crystal & symmetry & system & method & surface energy [J/m2] \\
\hline
La3Mn6Co5Si2Ge3 & Cmm2 & (001) surface & ML-r2SCAN & 1.5 \\
Mo5 N8 Ta2(221) surface & C2/m & - & ML-r2SCAN & 1.8 \\